Output of a DFT surrogate for known or invented materials (not calculations)

Calculations on tetragonal Ba₂SrCu₂ZnO₆ (P4/mmm, No. 123) with ML-r²SCAN yield a hole mass of 0.5 m_e.

With ML-r2SCAN and r2SCAN+rVV10, we obtain for Cs3Mg4As2Au3Se10 (C2/m) an electronic permittivity of 5.6.